Estimates for ideal, clean interfaces

Q: What does surrogate r2SCAN+rVV10 give for Fm-3m LaBi(100) on P63/mmc V2AlC(0001)?
A: The ideal work of separation is 2.3 J/m2.